# Values estimated by a neural network for known or invented materials

Formula, Space group, Functional, Result
FeGa₆, Cmcm, "ML-r²SCAN, from the Fermi surface", direction-averaged plasma frequency 3.29 eV
La₂PdZn₅, Cmcm, ML-r²SCAN, free-carrier plasma frequency 3.05 eV
Sc₂Pt₃In, R-3m, ML-r²SCAN, free-carrier plasma frequency 4.42 eV
Ce₂AsO₂, P6₃/mmc, ML-r²SCAN, free-carrier plasma frequency 1.03 eV
Y₂MnPt₃Si₄, P-4m2, ML-r²SCAN, free-carrier plasma frequency 3.10 eV
MgNiRh₂C, P4/mmm, ML-r²SCAN, free-carrier plasma frequency 1.71 eV
Y₅In₄Ge, P4/mmm, ML-r²SCAN, free-carrier plasma frequency 3.54 eV
MnCoAsF, P4mm, ML-r²SCAN+rVV10, free-carrier plasma frequency 2.46 eV
TaMoC, C2/m, ML-r²SCAN, free-carrier plasma frequency 4.79 eV
Ti₁₄Pd₁₅Au₉, P2₁/m, ML-r²SCAN, free-carrier plasma frequency 2.04 eV
Sc₂BO₂, R-3m, ML-r²SCAN, free-carrier plasma frequency 3.08 eV
ScNi₄Pt, F-43m, ML-r²SCAN, free-carrier plasma frequency 3.52 eV